Estimates for ideal, clean interfaces

Within estimated r2SCAN+rVV10, the interface between Os(0001) and SrMoO<sub>4</sub>(112) (remark: this method failed a lab check: a work of adhesion's change between two substrates) is found to have an interfacial work of separation of 0.9 J m-2.
Within estimated r2SCAN+rVV10, TaB(010) (Cmcm)/YH<sub>2</sub>(111) (Fm-3m) is found to have an interfacial work of separation of 3.2 J m-2.
Nb<sub>5</sub>Si<sub>3</sub>(110) (I4/mcm)/Al<sub>2</sub>O<sub>3</sub>(01-12) (R-3c) was studied in estimated r2SCAN+rVV10 (remark: this method failed a lab check: work of separation), where its interfacial work of separation equals 2.35 J m-2.
Within estimated r2SCAN+rVV10, the interface between Bi(0001) and PdSi(111) (remark: this method has passed no lab check, and failed one on pairs that react) is found to have an interfacial work of separation of 1 J m-2.
Within estimated r2SCAN+rVV10, P-421c Pd4Se(001) on I4/mmm TiH2(101) is found to have an interfacial work of separation of 2.94 J m-2.
Within estimated r2SCAN+rVV10, LaRh(001) (Cmcm)/ZrRu(100) (Pm-3m) is found to have an interfacial work of separation of 3.23 J m-2.
CaSb<sub>2</sub>O<sub>6</sub>(10-11) (P-31m)/Cu<sub>2</sub>HgSiS<sub>4</sub>(010) (Pmn2<sub>1</sub>) was studied in estimated r2SCAN+rVV10, where its interfacial work of separation equals 0.44 J m-2.
Ta(110) (Im-3m)/ScAlO<sub>3</sub>(100) (Pnma) was studied in estimated r2SCAN+rVV10 (remark: this method failed a lab check: work of separation), where its interfacial work of separation equals 2.22 J m-2.
Within estimated r2SCAN+rVV10, the interface between Pb(111) and BaF<sub>2</sub>(111) (remark: this method failed a lab check: a work of adhesion's change between two substrates) is found to have an interfacial work of separation of 0.31 J m-2.
Within estimated r2SCAN+rVV10, Pm-3m YMg(110) on R-3m NaYS2(10-14) (remark: this method failed a lab check: work of separation) is found to have an interfacial work of separation of 0.94 J m-2.
Within estimated r2SCAN+rVV10, LaPb<sub>3</sub>(110) (Pm-3m)/LaZn<sub>5</sub>(10-10) (P6/mmm) is found to have an interfacial work of separation of 1.83 J m-2.
Within estimated r2SCAN+rVV10, Pm-3m YbIn(110) on P63mc AlN(11-20) (remark: this method failed a lab check: work of separation) is found to have an interfacial work of separation of 1.44 J m-2.
Within estimated r2SCAN+rVV10, NbO(100) (Pm-3m)/Nb<sub>3</sub>Sn(100) (Pm-3n) is found to have an interfacial work of separation of 3.49 J m-2.
PaN(111) (Fm-3m)/BaSnO<sub>3</sub>(100) (Pm-3m) was studied in estimated r2SCAN+rVV10 (remark: this method failed a lab check: work of separation), where its interfacial work of separation equals 5.14 J m-2.
HfGeO<sub>4</sub>(001) (I4<sub>1</sub>/a)/RbCl(100) (Fm-3m) was studied in estimated r2SCAN+rVV10, where its interfacial work of separation equals 0.37 J m-2.
Zn(0001) (P6<sub>3</sub>/mmc)/Mo<sub>2</sub>C(111) (Pbcn) was studied in estimated r2SCAN+rVV10, where its interfacial work of separation equals 3.05 J m-2.